Crystal & Space group & System & Theory & Result \\
\hline
hexagonal Ta₅N₆(0001) deposited on orthorhombic Ru₂Si(010), lattice match 3 & - & - & ML-r²SCAN+rVV10 & contact potential difference -1.05 eV \\
tetragonal LaOBr(001) deposited on orthorhombic HfSi₂(010) & - & - & ML-r²SCAN+rVV10 & minimum atom–atom distance between film and substrate 2.78 Å \\
monoclinic Sr₄HoO(BO₃)₃ & Cm & temperature: 300 K & ML-r²SCAN & coherence contribution to lattice thermal conductivity in percent 37.1 \\
BeGaAsTe & Pna21 & - & ML-r²SCAN+rVV10 & valence-band density-of-states effective mass 0.73 mₑ \\
triclinic Tl₂PbHfO₄ & P1 & temperature: 300 K & ML-r²SCAN+rVV10 & thermal diffusivity α (lattice only) 0.70 mm²/s \\
orthorhombic KAlOS & Pmc2₁ & - & ML-r²SCAN with spin–orbit coupling & magnitude of the valence-band spin splitting 0.02 meV \\
tetragonal HfSnSbF₁₀ & P4/mbm & - & ML-r²SCAN+rVV10 shifted to the HSE06 gap & long-wavelength index of refraction 1.68 \\
La3YTa6Se4O16 & P212121 & - & ML-r²SCAN with spin–orbit coupling & conduction-band spin splitting 7.7 meV \\